Machine-learning estimates, not calculations

wurtzite AlN (space group P63mc), Sr on Al's site next to interstitial H by ML-estimated HSE06 -> energy gain upon Sr_Al(+1) + H_i(+1) → Sr_Al–H_i(+2) 0.65 eV
bixbyite In2O3 (space group Ia-3), V_O defect and a single Cr interstitial on neighbouring sites by ML-predicted HSE06 -> fixed-charge binding energy (q = +4) -1.07 eV